Rough figures, taken from calculations and perturbed at random

We ran approximate HSE06 on a complex of one Mg atom in place of a host Hf atom and a single Mg atom replacing Hf at nearest-neighbour separation in ferroelectric orthorhombic HfO2 (remark: the host may rearrange around Mg_Hf(0)) and found that its binding energy associated with Mg_Hf(-2) + Mg_Hf(0) → Mg_Hf–Mg_Hf(-2) is 1.43 eV.